Machine-learning estimates, not calculations

At the ML-estimated HSE06 level, an In_Sn-In_Sn pair in α-SnO (space group P4/nmm, No. 129) shows an association energy ((In_Sn–In_Sn)^{-} from In_Sn^{-} + In_Sn^{-} + h⁺, energy cost of separating the pair) of 0.05 eV. At the ML-predicted HSE06 level, Na on Ga's site next to a vacancy of N in wurtzite GaN (space group P63mc) (remark: shallow levels aren't counted) shows a (+/-) CTL below the CBM of 1.89 eV. At the ML-HSE06 level, Lu on In's site next to N on O's site in bixbyite In2O3 (space group Ia-3) (remark: shallow levels aren't counted) shows a (2+/+) CTL above the VBM of 1.59 eV. At the surrogate HSE06 level, Ga interstitial migration in Si (net charge 0) shows a migration barrier of 1.13 eV. According to surrogate r2SCAN, Mo interstitial migration in InP (net charge 0) has a migration barrier of 1 eV. At the ML-estimated HSE06 level, an O_Si-Fe_i pair in 4H-SiC (space group P6_3mc, No. 186) shows an association energy (p-type limit, EF = Ev, energy cost of separating the pair) of 0.06 eV. At the surrogate r2SCAN level, Si migration by the vacancy mechanism in CaF2 (space group Fm-3m) (fluorite-type, on F's site, paired with a vacancy of F, charge 0) shows a migration barrier of 1.78 eV. According to ML-HSE06, a Mo_Al-C_i pair in θ-Al2O3 (space group C2/m, No. 12) (remark: shallow levels aren't counted) has a (-/2-) CTL above the VBM of 5.58 eV. At the ML-estimated HSE06 level, Cl on O's site next to Ti on Sc's site in cubic Sc2O3 (space group Ia-3) shows an association energy (neutral defects, energy cost of separating the pair) of 1.24 eV. At the ML-HSE06 level, F migration by the interstitial mechanism in ZnO (space group P63mc) (wurtzite, charge +1) shows a migration barrier of 1.69 eV. According to estimated HSE06, a Nb_Al-Y_Al pair in AlN (remark: shallow levels aren't counted) has a (-/2-) CTL below the CBM of 0.08 eV. According to ML-HSE06, a Na_Si-O_i pair in alpha-quartz SiO2 (remark: shallow levels aren't counted) has a (3-/4-) CTL below the CBM of 1.11 eV. According to ML-r2SCAN, Nb interstitial migration in bulk 2H-MoS2 (doubly positive) has a migration barrier of 1.5 eV. At the surrogate HSE06 level, a Si_Ge-N_i pair in Ge shows an association energy (neutral defects, energy cost of separating the pair) of 0.49 eV. According to estimated HSE06, a H_i-N_i pair in 2H-WS2 (space group P6_3/mmc, No. 194) has an association energy ((H_i–N_i)^{0} from H_i^{+} + N_i^{-}, energy cost of separating the pair) of 2.6 eV. At the ML-estimated HSE06 level, a B_Ge-Fe_Ge pair in rutile GeO2 (space group P4_2/mnm, No. 136) shows an association energy ((B_Ge–Fe_Ge)^{-} from B_Ge^{-} + Fe_Ge^{0}, energy cost of separating the pair) of 0.38 eV. According to ML-estimated r2SCAN, Au interstitial migration in tetragonal ZrO2 (singly negative) has a migration barrier of 1.33 eV. At the estimated HSE06 level, Ga on the Zn site next to vanadium in an interstitial position in monoclinic InGaZnO4 (space group P2/m, No. 10) (compositionally ordered alloy) (remark: shallow levels aren't counted) shows a (3+/2+) CTL above the VBM of 1.93 eV. According to estimated HSE06, Al on Ti's site next to W on Ti's site in anatase TiO2 (space group I41/amd) has an association energy ((Al_Ti–W_Ti)^{+} from Al_Ti^{-} + W_Ti^{2+}, energy cost of separating the pair) of 0.32 eV. At the ML-estimated HSE06 level, a Li_Si-Sn_Si pair in β-Si3N4 shows an association energy (EF = Ev + Eg/2, energy cost of separating the pair) of 0.1 eV. At the ML-predicted HSE06 level, a Be_Hf-Ca_Hf pair in baddeleyite-type HfO2 (remark: shallow levels aren't counted) shows a (-/2-) CTL above the VBM of 1.41 eV. At the surrogate r2SCAN level, Ta interstitial migration in GaSb (net charge 0) shows a migration barrier of 1.37 eV. According to estimated r2SCAN, H interstitial migration in orthorhombic NiSi has a migration barrier of 0.53 eV. At the surrogate r2SCAN level, C interstitial migration in hexagonal La2O3 (doubly positive) shows a migration barrier of 1.33 eV.